Values estimated by a neural network (not calculations)

Within ML-r²SCAN, monoclinic As1 O3 Y3 (C2/m) is found to have a hole mass of 0.42 m_e.
Within ML-r2SCAN+rVV10, Ba2CaGeSe4 (P2/m) is found to have a hole mass of 1.13 m_e.
monoclinic Ge6 H5 I1 O1 (P21/c) was studied in ML-r2SCAN+rVV10, where its hole mass equals 0.88 m_e.
Within ML-r²SCAN, triclinic B4 O12 Sc3 Y1 (P-1) is found to have a hole mass of 3.23 m_e.
monoclinic Cl6 Er1 Na3 (P21/c) was studied in ML-r2SCAN+rVV10, where its hole mass equals 4.8 m_e.
Ca4PbTe5 (I4/m) was studied in ML-r²SCAN, where its hole mass equals 0.50 m_e.
hexagonal TbNa3(CN)6·3H2O (P63/mcm) was studied in ML-r2SCAN+rVV10, where its hole mass equals 4.1 m_e.
GeLiF6 (P-1) was studied in ML-r²SCAN, where its hole mass equals 13.2 m_e.